formula, method, remark, Young's modulus [GPa]
amorphous Cr₄₈N₁₇Fe₁₈W₁₇, ML-DFT (r2SCAN), a learned potential made the glass; the modulus is about 15% above a fully relaxed glass's, 162
amorphous H₄₉S₃₁Ta₂₀ (density 2.175 g/cm³), ML-r²SCAN+rVV10, a learned potential made the glass, 80
amorphous Sb₁₃Se₄₇Te₄₀, ML-r²SCAN+rVV10, a learned potential made the glass, 18.0
amorphous Ca₄₅N₅₅ (density 3.463 g/cm³), ML-r²SCAN+rVV10, a learned potential made the glass, 201
amorphous Hf₀.₄₅Al₀.₃₅Zr₀.₁₆Si₀.₀₄O₁.₃₀₅N₀.₃₄₇, ML-r²SCAN+rVV10, a learned potential made the glass, 156
amorphous 75HfO₂–17SnO₂–8SiO₂ (mol%), ML-r²SCAN+rVV10, a learned potential made the glass, 138
amorphous 77In₂O₃–14Al₂O₃–9Ta₂O₅ (mol%), ML-r²SCAN+rVV10, a learned potential made the glass, 110
amorphous Zn77In16Al7 oxide, ML-r²SCAN+rVV10, a learned potential made the glass, 95
amorphous 49.6Al₂O₃–24.3La₂O₃–26.1ZnO (mol%), ML-r²SCAN+rVV10, a learned potential made the glass, 102
amorphous Ta54Si27Zr11Mg8 oxide, ML-r²SCAN+rVV10, a learned potential made the glass, 87
amorphous Si95Al5 oxynitride with 75% N, ML-r²SCAN+rVV10, a learned potential made the glass, 217
amorphous C96Si4 at 3.218 g/cm³, ML-r²SCAN+rVV10, a learned potential made the glass, 680
amorphous Si54Fe26Al20 oxide, ML-r²SCAN+rVV10, a learned potential made the glass, 72
amorphous Sb₆Se₈₃Te₁₁, ML-r²SCAN+rVV10, a learned potential made the glass, 13.7
amorphous C₇₉H₂₁ (density 1.858 g/cm³), ML-r²SCAN+rVV10, a learned potential made the glass, 156
amorphous Si38C22N23H17 at 2.905 g/cm³, ML-r²SCAN+rVV10, a learned potential made the glass, 272